Values estimated by a neural network for possibly hypothetical materials (not simulated directly):

When Ba2NaCaZnSb3 (space group P212121) is calculated with ML-HSE06+D3, the estimated band gap is 1.0 eV.
We ran ML-HSE06 + SOC on the junction between Al$_{0.375}$In$_{0.625}$As and Cd$_{0.6875}$Zn$_{0.3125}$S, coherently strained to (001)-oriented GaAs$_{0.5}$P$_{0.5}$ (remark: this method failed a lab check) and found that its electron barrier from the first layer into the second is -0.3 eV.
We ran ML-DFT-HSE06 on amorphous Al62Sc28Mg10 oxide (remark: a learned potential made the glass) and found that its estimated gap with tail states is 5.3 eV.
We ran ML-DFT-r2SCAN on Ba$_2$OsO$_2$(PO$_4$)$_2$ (space group C2/m) and found that its hole mass is 7 m_e.
We ran ML-DFT-r2SCAN on a (010) slab of LiMn$_3$Si$_2$Te$_6$ (space group C2/m) and found that its work function is 4.6 eV.
When SrYAgTe3 (space group P21/m) is calculated with ML-r2SCAN+rVV10, the mean electron mass is 0.4 electron masses.
When the junction between β-Al$_{0.25}$In$_{0.5}$Ga$_{1.25}$O$_3$ and β-AlGa$_{0.5}$In$_{0.5}$O$_3$, coherently strained to ($\bar{2}$01)-oriented β-Ga$_2$O$_3$ is calculated with an ML model of a dielectric-dependent hybrid + SOC (remark: this method failed a lab check), the electron barrier from the first layer into the second is 0.3 eV.
When a chlorine-for-oxygen substitution in ordered Mg$_{0.75}$Zn$_{0.25}$O (space group Cm) is calculated with ML-r2SCAN with HSE06 band edges (remark: further charges may be stable), the transition level above valence band (+1/0) is 4.2 eV.
We ran ML-DFT-HSE06 on a (001) slab of SrZr(PO$_4$)$_2$ (space group C2/m) (from the bulk band edges) and found that its ionization potential is 5.7 eV.
When titanium phosphide (Ti$_3$P$_4$) (space group Pnma) is calculated with an ML model of an optimally tuned hybrid with spin-orbit coupling, the estimated band gap is 0.2 eV.
We ran ML-DFT-r2SCAN on Hf2WPd2 (space group P4/mbm) and found that its plasma frequency is 3.6 eV.
When glassy tantalum-arsenic-antimony (65 at.% Ta, 3 at.% As and 32 at.% Sb) is calculated with ML-r2SCAN+rVV10 (remark: a learned potential made the glass), the formation energy is 0.0 eV/atom.